At the ML-r2SCAN with HSE06 band edges level, GaAs (001) contacted by Zr5Ge3 (remark: this method failed a lab check) shows an electron barrier of 0.6 eV.
According to ML-r2SCAN with HSE06 band edges, InP (001) contacted by VPt (remark: this method failed a lab check) has an electron barrier of 0.4 eV.
According to ML-r2SCAN with HSE06 band edges, c-BN (001) contacted by PdSb2 (remark: this method failed a lab check) has an electron barrier of 3.2 eV.
According to ML-r2SCAN with HSE06 band edges, Si (110) contacted by RhPb (remark: this method failed a lab check) has an electron barrier of 0.6 eV.
According to ML-r2SCAN with HSE06 band edges, AlSb (001) contacted by MgGa2 (remark: this method failed a lab check) has an electron barrier of 0.8 eV.
At the ML-r2SCAN with HSE06 band edges level, InAlAs2 (001) contacted by TaNi3 (remark: this method failed a lab check) shows an electron barrier of 0.6 eV.
According to ML-r2SCAN with HSE06 band edges, CdS (0001) contacted by ScZn (remark: this method failed a lab check) has an electron barrier of -0.3 eV.
At the ML-r2SCAN with HSE06 band edges level, c-BN (001) contacted by Ni4B3 (remark: this method failed a lab check) shows an electron barrier of 3.1 eV.
According to ML-r2SCAN with HSE06 band edges, β-Ga2O3 (010) contacted by ZrAs (remark: this method failed a lab check) has an electron barrier of 0.1 eV.
According to ML-r2SCAN with HSE06 band edges, 3C-SiC (001) contacted by YAs (remark: this method failed a lab check) has an electron barrier of 0.6 eV.
At the ML-r2SCAN with HSE06 band edges level, ScPd on 6H-SiC(0001) (remark: this method failed a lab check) shows an electron barrier of 1.1 eV.
According to ML-r2SCAN with HSE06 band edges, GaN (000-1) contacted by PdSi (remark: this method failed a lab check) has an electron barrier of 0.8 eV.
According to ML-r2SCAN with HSE06 band edges, c-BN (001) contacted by Hf5Sn3 (remark: this method failed a lab check) has an electron barrier of 3.0 eV.
According to ML-r2SCAN with HSE06 band edges, Ga2AsP (110) contacted by Au2Ga (remark: this method failed a lab check) has an electron barrier of 1.3 eV.
According to ML-r2SCAN with HSE06 band edges, AlN (10-10) contacted by YNi3 (remark: this method failed a lab check) has an electron barrier of 2.8 eV.
At the ML-r2SCAN with HSE06 band edges level, Mo3Si on 6H-SiC(0001) (remark: this method failed a lab check) shows an electron barrier of 0.9 eV.
At the ML-r2SCAN with HSE06 band edges level, NiB on AlGaN2(10-10) (remark: this method failed a lab check) shows an electron barrier of 1.7 eV.
According to ML-r2SCAN with HSE06 band edges, V4As3 on Ge(110) (remark: this method failed a lab check) has an electron barrier of 0.6 eV.
According to ML-r2SCAN with HSE06 band edges, diamond (110) contacted by PdIn (remark: this method failed a lab check) has an electron barrier of 4.0 eV.
According to ML-r2SCAN with HSE06 band edges, ScPt3 on ZnS(001) (remark: this method failed a lab check) has an electron barrier of 1.1 eV.
According to ML-r2SCAN with HSE06 band edges, ZrB2 on Si(001), with segregated In (remark: this method failed a lab check) has an electron barrier of 0.4 eV.
According to ML-r2SCAN with HSE06 band edges, c-BN (110) contacted by Ti3Ga (remark: this method failed a lab check) has an electron barrier of 3.3 eV.
According to ML-r2SCAN with HSE06 band edges, Si (110) contacted by NbPd3 (remark: this method failed a lab check) has an electron barrier of 0.6 eV.
According to ML-r2SCAN with HSE06 band edges, Mg2Er on AlGaSb2(001) (remark: this method failed a lab check; 4f levels left out) has an electron barrier of 0.2 eV.